A fitted model's guesses for real and hypothetical materials.

Calculations on RbIn2TlF6 [R-3] with ML-r2SCAN yield a m* of holes parallel to the (001) plane of 4.4 m_0.